Calculated results with some random noise added

monoclinic HfO2, Si on the Hf sublattice as a nearest neighbour of a single Ca atom replacing Hf by approximate HSE06 (remark: the host may rearrange around Ca_Hf–Si_Hf(+1); a lower state of Ca_Hf–Si_Hf(+1) may be missing; the host may rearrange around Ca_Hf(0)) → binding energy of the pair in charge state +1 1.5 eV